Within ML-r2SCAN, a (001)-oriented surface of C₆H₅N₃ in P2₁/c (from the bulk band edges) is found to have a VBM depth below vacuum of 6.12 eV.
Within ML-r2SCAN, a (101̄0)-oriented surface of K₆Ir₂PtF₁₈ in P3̄m1 (from the bulk band edges) is found to have a VBM depth below vacuum of 5.09 eV.